A fitted model's guesses for known or invented materials (not first-principles results):

Fe$_{4}$Cl$_{4}$O$_{4}$ (space group Pc) by ML-r2SCAN+rVV10 (remark: without LO-TO splitting) → top zone-centre optical mode 672 cm-1
TiZnSnSe$_{4}$ (space group Imma) by ML-r2SCAN+U (remark: without LO-TO splitting) → top zone-centre optical mode 259 cm-1
NaTiOF$_{3}$ (space group P2$_{1}$/c) by ML-DFT (r2SCAN) (remark: without LO-TO splitting) → top zone-centre optical mode 857 cm-1
YTl$_{2}$InSe$_{3}$S (space group Cc) by ML-DFT (r2SCAN) (remark: without LO-TO splitting) → top zone-centre optical mode 290 cm-1
Ca$_{3}$TeO$_{5}$Cl$_{2}$ (space group Cmcm) by ML-DFT (r2SCAN) (remark: without LO-TO splitting) → top zone-centre optical mode 814 cm-1
MnFe$_{2}$Ge$_{4}$W (space group P$\bar{3}$) by ML-DFT (r2SCAN) (remark: without LO-TO splitting) → top zone-centre optical mode 311 cm-1
Fe$_{6}$Co$_{3}$BIr (space group R3m) by ML-DFT (r2SCAN) (remark: without LO-TO splitting) → top zone-centre optical mode 559 cm-1
Zr$_{2}$MnBi$_{12}$S$_{19}$ (space group P2/m) by ML-r2SCAN+rVV10 (remark: without LO-TO splitting) → top zone-centre optical mode 311 cm-1
RbMgAlS3 (space group Cmcm) by ML-hybrid DFT (HSE06) (remark: without LO-TO splitting) → top zone-centre optical mode 506 cm-1
cesium samarium oxide (CsSmO2) (space group R-3m) by ML-DFT (r2SCAN) (remark: without LO-TO splitting) → top zone-centre optical mode 448 cm-1
CaIr$_{3}$B$_{4}$ (space group P6$_{3}$/m) by ML-DFT (r2SCAN) (remark: without LO-TO splitting) → top zone-centre optical mode 907 cm-1
La$_{2}$AgInS$_{5}$ (space group Cmc2$_{1}$) by ML-DFT (r2SCAN) (remark: without LO-TO splitting) → top zone-centre optical mode 335 cm-1